# Machine-learning estimates for materials that may not exist (not calculations)

Q: What does ML-r2SCAN+rVV10 give for amorphous Ge-S-Te (31 at.% S and 24 at.% Te, balance Ge) (remark: a learned potential made the glass)?
A: The dens. is 4.4 g/cc.

Task: estimate the ML-r²SCAN result for Hf2Ga on InAs(110).
Answer: interfacial energy γ 0.1 J m-2

Task: estimate the ML model of a dielectric-dependent hybrid + SOC result for the CaSnO3/La0.5Y0.5Al0.25Sc0.75O3 interface grown on SrZr0.25Ti0.75O3(001) (remark: this method failed a lab check).
Answer: valence band offset (CaSnO3 relative to La0.5Y0.5Al0.25Sc0.75O3) -0.9 eV

Task: estimate the ML-r2SCAN+rVV10 with HSE06 band edges result for F-43m AlAs(110) on F-43m CuCl(110).
Answer: valence band offset (AlAs relative to CuCl) 0.7 eV

Q: What does ML-r²SCAN give for Y4NiSe3 in #5?
A: The predicted VBM–CBM gap is 0.0 eV.

Q: What does ML-r2SCAN with HSE06 band edges give for an O-site vacancy (V_O) in Hf3GeO8 in #121 (in the growth that favours it most) (remark: further charges may be stable)?
A: The formation energy (E_F = E_g/2) is 1.5 eV.

Task: estimate the ML-r2SCAN+rVV10 result for a neutral Se-site vacancy (V_Se) in Ba2CdSe3 in #62 (Se-rich).
Answer: ΔE_f 3.1 eV

Task: estimate the ML-r2SCAN+rVV10 result for the As–Ga antisite pair in Ga2AsP in #115 (charge: 0).
Answer: formation energy of a close antisite pair 2.8 eV

Task: estimate the ML-r²SCAN result for the (001) surface of Zr4NbSc3 in I4/mcm.
Answer: work function 3.4 eV

Task: estimate the ML-r²SCAN result for an isolated S solute atom in bcc Al.
Answer: ΔH_sol (elemental solute reference) 0.8 eV

Task: estimate the ML-r2SCAN with HSE06 band edges result for TiH2 on ZnS(001) (remark: this method failed a lab check).
Answer: n-type Schottky barrier 1.0 eV

Q: What does ML-r2SCAN+rVV10 give for K2MnP2S3O3 in #14?
A: The effective mass of electrons is 8 m_0.

Task: estimate the ML-r²SCAN result for a neutral O-site vacancy (V_O) in Ti2Nb6O11 in #12 (O-rich).
Answer: ΔE_f 5.5 eV

Q: What does ML-r²SCAN give for Ba5Sr2Ca3Mg10Ag20 in R-3m?
A: The plasma frequency ω_p is 3.5 eV.

Q: What does ML-r2SCAN+U and HSE06 give for Ca7Eu4ZnO12F4 in #160?
A: The ε_∞ is 3.3.

Task: estimate the ML-r2SCAN+rVV10 result for amorphous tin gallium zinc niobium oxide (Ga/(Sn+Ga+Zn+Nb) = 0.2, Zn/(Sn+Ga+Zn+Nb) = 0.14, Nb/(Sn+Ga+Zn+Nb) = 0.14) (remark: a learned potential made the glass).
Answer: formation energy per atom (E_form) -2.0 eV atom⁻¹

Task: estimate the ML-r²SCAN result for Ta8SbSe in #99.
Answer: predicted VBM–CBM gap 0.0 eV

Task: estimate the ML-r²SCAN result for amorphous Si68Mg26Sr6 oxynitride with 18% N (remark: a learned potential made the glass).
Answer: predicted bandgap energy with band tails included 3.6 eV

Task: estimate the ML-r²SCAN result for a (001)-oriented surface of HfZr2O6 in #141.
Answer: surface energy 1.1 J m-2

Q: What does ML-r2SCAN+rVV10 with HSE06 band edges give for the HfTe2/ML BiOBr contact (remark: this method failed a lab check)?
A: The n-type Schottky barrier is 0.0 eV.

Task: estimate the ML-r²SCAN result for Ca3C4Sn4 in I-43m.
Answer: room-temperature resistivity 78 μΩ-cm

Task: estimate the ML-r2SCAN+rVV10 result for the 1T-TaSe2/ML GeS contact.
Answer: W_ad (unrelaxed) 0.3 J m-2

Q: What does ML-r2SCAN+D3 give for amorphous Se-S-Si (33 at.% S and 32 at.% Si, balance Se) (remark: a learned potential made the glass)?
A: The formation energy per atom (ΔE_f) is -0.5 eV atom⁻¹.

Q: What does ML-r²SCAN give for the Ge(111)/TaNi2 interface?
A: The interfacial energy γ is 0.7 J m-2.